SrMoF5 [C2/c]
functional: ML-HSE
electronic permittivity: 2.09

orthorhombic Y2NiO4 [Cmce]
functional: ML-HSE06, on the structure from r2SCAN+U
electronic permittivity: 4.24

triclinic Cs2TeIClF4 [P-1]
functional: ML-r²SCAN
electronic permittivity by r2SCAN: 2.65

triclinic Ga7Cu8SbS8O8 [P1]
functional: ML-r²SCAN
electronic permittivity by r2SCAN: 7.19

monoclinic BaSr4Te5 [C2/m]
functional: ML-r2SCAN and r2SCAN+rVV10
electronic permittivity: 5.37

rhombohedral KBa7Fe2Zr3Nb3O24 [R3m]
functional: ML-PBEsol+U
electronic permittivity: 5.74

orthorhombic PbScAsO5 [Fddd]
functional: ML-HSE
electronic permittivity: 4.02

monoclinic Nb4ZnInFe2O15 [C2/c]
functional: ML-HSE
electronic permittivity: 5.30